compound  space group  system  method  remark  result
orthorhombic AlTeI  Pnma, No. 62  Be substitutional on Al  an ML model of the study of a defect (r2SCAN+rVV10, against HSE06's band edges, with one trapped carrier's self-interaction removed)  further charges may be stable  defect formation energy (DFE) with EF at the center of the band gap, under defect-favoring growth conditions 0.35 eV
orthorhombic dysprosium erbium silver selenide DyErAg2Se4  Cmm2, No. 35  Zr substitutional on Er, in the growth regime where the defect forms most readily  ML-r2SCAN with HSE06 band edges  further charges may be stable  formation energy with the Fermi level at midgap 0.92 eV
Ag2ZnSiS4  Pc  N on S's site, in the growth that favours it most  ML-r2SCAN with HSE06 band edges  further charges may be stable  formation energy with the Fermi level at midgap 2.19 eV
orthorhombic LaSb3O9  Cmcm, No. 63  N substitutional on O, in the growth regime where the defect forms most readily  ML-r2SCAN with HSE06 band edges  further charges may be stable  formation energy with the Fermi level at midgap 3.88 eV